Neural-network predictions (not calculations):

BaLaO6V2 (space group P4/nmm), at a temperature of 300 K; ML-DFT (r2SCAN); isotopically pure lattice thermal conductivity 6 W/m-K
In4Pd4Y3(0 1 1) surface (space group Immm); ML-DFT (r2SCAN); surface energy σ 1.1 J m-2
Ag2GeO3 (space group P212121); ML-DFT (r2SCAN) (remark: without LO-TO splitting); top zone-centre optical mode 799 cm^-1
amorphous Te0.49S0.51; ML-r2SCAN+D3 (remark: a learned potential made the glass); formation energy 0.1 eV/atom